compound; space group; system; theory; remark; result
YCuMnOPo2(10-1) slab; P2_1/m; from the bulk band edges; ML-DFT-r2SCAN; -; E_vac − E_VBM 4.2 eV
Mg2TeNi; Fm-3m; interchange of one Ni atom and one Te atom, charge: 0; ML-DFT-r2SCAN; -; formation energy of a close antisite pair 1.8 eV
Mg2AgZnGa; P21/m; -; ML-DFT-r2SCAN; -; rigidity modulus 25 GPa
Au2AlBS4; Pm; -; ML-r²SCAN+rVV10; without LO-TO splitting; highest phonon wavenumber at q = 0 (without LO–TO splitting) 739 cm⁻¹
ZnInScO4; I-4; -; ML-DFT-r2SCAN; without LO-TO splitting; highest phonon wavenumber at q = 0 (without LO–TO splitting) 642 cm⁻¹
Na2La(CO3)(VO4); P2_1/m; -; ML-DFT-r2SCAN; -; effective mass (holes) 8 m₀
CrTi on amorphous ZrO2 with 7 O/nm² between them; -; -; ML-DFT-r2SCAN; a learned potential made the glass; unrelaxed interfacial separation energy per unit area 3.7 J/m^2
hafnium dioxide (HfO2); P4_2/nmc; (100) slab, from the bulk band edges; ML-DFT-HSE06; -; E_vac − E_VBM 7.0 eV